Properties predicted by machine learning for possibly hypothetical materials (not simulated directly)

ML-r²SCAN predicts that Pd5In4Au (P4/mmm) has a (ρλ)_max (worst transport axis) of 13.5 ×10⁻¹⁶ Ω m². ML-r²SCAN gives YLu2InGa5Co (I4/mmm) a (ρλ)_max (worst transport axis) of 36.6 ×10⁻¹⁶ Ω m². ML-r²SCAN gives W2Ru3Pd3 (Pmmm) a (ρλ)_max (worst transport axis) of 15.2 ×10⁻¹⁶ Ω m². ML-r²SCAN gives Ba3Al4Pd3Au2 (P4/m) a (ρλ)_max (worst transport axis) of 33.9 ×10⁻¹⁶ Ω m².